Task: estimate the ML-r2SCAN+rVV10 with HSE06 band edges result for an oxygen vacancy (Vac_O) in monoclinic O9S2V2 in P21/c (in the growth that favours it most) (remark: further charges may be stable).
Answer: formation energy with Fermi level in mid gap 1.17 eV

Task: estimate the ML-r2SCAN with HSE06 band edges result for fluorine incorporated on the oxygen sublattice (F_O) in orthorhombic Ca5Ga6O14 in Cmc21 (in the growth that favours it most) (remark: further charges may be stable).
Answer: formation energy with Fermi level in mid gap -0.11 eV

Q: What does an ML model of the study of a defect (r2SCAN, against HSE06's band edges) give for gold incorporated on the aluminum sublattice (Au_Al) in orthorhombic AlS3Y in Pnma (remark: further charges may be stable)?
A: The defect's formation energy in mid-gap, under the growth that favours it is 1.40 eV.

Q: What does ML-r2SCAN with HSE06 band edges give for antisite beryllium on the selenium sublattice (Be_Se) in tetragonal B2BeSe4 in I-4 (in the growth that favours it most) (remark: further charges may be stable)?
A: The formation energy with Fermi level in mid gap is 4.11 eV.

Q: What does ML-r2SCAN with HSE06 band edges give for tin incorporated on the bismuth sublattice (Sn_Bi) in monoclinic Ba2Bi2O5 in P21/c (in the growth that favours it most) (remark: further charges may be stable)?
A: The formation energy with Fermi level in mid gap is 1.17 eV.

Task: estimate the ML-r2SCAN with HSE06 band edges result for antisite calcium on the gallium sublattice (Ca_Ga) in orthorhombic calcium selenogallate (CaGa2Se4) in Fddd (in the growth that favours it most) (remark: further charges may be stable).
Answer: formation energy with Fermi level in mid gap 1.20 eV

Q: What does ML-r2SCAN with HSE06 band edges give for antisite fluorine on the oxygen sublattice (F_O) in rhombohedral F2Gd2OSe in R-3m (in the growth that favours it most) (remark: further charges may be stable)?
A: The formation energy with Fermi level in mid gap is -0.42 eV.

Q: What does ML-r2SCAN+rVV10 with HSE06 band edges give for a fluorine interstitial (F_i) in monoclinic Ca2SSe in C2/c (in the growth that favours it most) (remark: further charges may be stable)?
A: The formation energy with Fermi level in mid gap is 1.46 eV.